Estimates for ideal, clean interfaces

* bcc Cs(100)/L12 CuAu3(100) stack: estimated r2SCAN+rVV10 work of separation 1.3 J/m^2
* I4/mmm Rb2HgO2(001) on C2/m Gd3BiO3(20-1): estimated r2SCAN+rVV10 work of separation 1.25 J/m^2
* L12 CuAu3(111)/hexagonal Hf3Al3C5(0001) stack: estimated r2SCAN+rVV10 work of separation 3.18 J/m^2
* P6422 TaSi2(10-10) on Fm-3m Pt(111): estimated r2SCAN+rVV10 work of separation 4.68 J/m^2
* hexagonal TaB2(0001)/perovskite YScO3(001) stack: estimated r2SCAN+rVV10 (remark: this method failed a lab check: work of separation) work of separation 2.37 J/m^2
* rhombohedral HgIn(11-20)/tetragonal V8N(100) stack: estimated r2SCAN+rVV10 work of separation 2.99 J/m^2
* Hf(0001) on ZnAl2O4(001) (spinel structure): estimated r2SCAN+rVV10 (remark: this method failed a lab check: a work of adhesion's change between two substrates) work of separation 1.7 J/m^2
* AuCu3-type TmIn3(111)/cubic ZrC(100) stack: estimated r2SCAN+rVV10 work of separation 1.78 J/m^2
* cubic MgAg(110)/oP10-CrB4(001) stack: estimated r2SCAN+rVV10 work of separation 2.64 J/m^2
* I4/mcm Mo5Ge3(110) on Pm-3m LaPb3(110): estimated r2SCAN+rVV10 work of separation 2.24 J/m^2
* hexagonal YGa2(10-11)/A15 Nb3Au(100) stack: estimated r2SCAN+rVV10 work of separation 3.1 J/m^2
* hexagonal PtSb(10-10)/trigonal Sc2C(0001) stack: estimated r2SCAN+rVV10 work of separation 2.73 J/m^2